Formula; Space group; Theory; Remark; Highest zone-center phonon [cm-1]
Sr2TaN3; C2/c; ML-r2SCAN; without LO-TO splitting; 923
ScCo2O6; #148; ML-r²SCAN+U; without LO-TO splitting; 716